ML-r²SCAN+rVV10 shifted to the HSE06 gap predicts that the potassium dysprosium telluride KDyTe2 (R-3m, #166) has a refractive index at 589 nm (across c) of 2.86. ML-r2SCAN predicts that the sodium strontium niobium nitride Na3Sr2NbN4 (Pnnm, #58) (for T = 300 K) has a heat capacity weighted anharmonic linewidth percent of frequency of 3.12. ML-r2SCAN gives intermetallic CaIrInSn (C2/m, #12) a lowest plasma frequency of 3.46 eV. ML-r2SCAN predicts that the yttrium arsenide Y3As2 (Pnma, #62) has a highest plasma frequency of 2.24 eV.